{"formula": "(001) Ni2Pt3 surface", "sg": "P-1", "xc": "ML-DFT (r2SCAN)", "work function φ [eV]": 5.23}
{"formula": "Ba2CuO6Se", "sg": "Fm-3m", "xc": "ML-r²SCAN+U", "rigidity modulus [GPa]": 70}
{"formula": "amorphous 43.1Ta2O5-40.4Al2O3-16.5SiO2 (mol%)", "xc": "an ML model of a learned potential", "volumetric mass density [g/cc]": 5.14}
{"formula": "CdGeLi2S4", "sg": "I-4", "xc": "ML-hybrid DFT (HSE06)", "formation energy per atom [eV atom⁻¹]": -0.97}
{"formula": "Au", "case": "dilute Ba solute", "xc": "ML-DFT (r2SCAN)", "heat of solution ΔH_sol from the pure element [eV]": -0.27}
{"formula": "AgGeNaO3", "sg": "P1", "xc": "ML-DFT (r2SCAN)", "K0 [GPa]": 61}
{"formula": "CoAl in contact with GaN (000-1)", "xc": "ML-r²SCAN with HSE06 band edges", "remark": "this method failed a lab check", "Ec − EF at the interface [eV]": 0.20}
{"formula": "a-Si0.73La0.24Ti0.03O1.081N0.533", "xc": "an ML model of a learned potential", "volumetric mass density [g/cc]": 3.73}
{"formula": "InAs0.3125Sb0.6875/In0.125Al0.875As0.125Sb0.875 heterojunction (substrate: InAs0.4375Sb0.5625(001))", "xc": "ML-HSE06+SOC", "remark": "this method failed a lab check", "VBO (InAs0.3125Sb0.6875 relative to In0.125Al0.875As0.125Sb0.875) [eV]": 0.21}
{"formula": "TiZr3O8", "sg": "Ia-3", "xc": "ML-r²SCAN, over all directions", "conduction-band effective mass [mₑ]": 3.8}
{"formula": "Dy2Ga2In6MnO11", "sg": "R3m", "xc": "ML-DFT (r2SCAN)", "static εr": 17.2}
{"formula": "Ca2MgZn6", "sg": "P-3m1", "xc": "ML-DFT (r2SCAN)", "estimated bandgap energy [eV]": 0.00}
{"formula": "CdInNa6S5Sb", "sg": "P42/nmc", "xc": "ML-hybrid DFT (HSE06)", "estimated bandgap energy [eV]": 1.38}
{"formula": "HfSSe", "sg": "P-3m1", "case": "substitutional Y on the Hf site, in the growth that favours it most", "xc": "ML-r²SCAN+rVV10 with HSE06 band edges", "remark": "further charges may be stable", "formation energy ΔEf with the Fermi level at the center of the bandgap [eV]": 0.61}
{"formula": "HfO6SnTe", "sg": "P42nm", "xc": "ML-r²SCAN+U and HSE06", "static εr": 23.7}
{"formula": "amorphous 63.4P2O5-15.2In2O3-21.4ZnO (mol%)", "xc": "ML-r²SCAN+rVV10", "remark": "a learned potential made the glass", "formation energy per atom [eV atom⁻¹]": -2.26}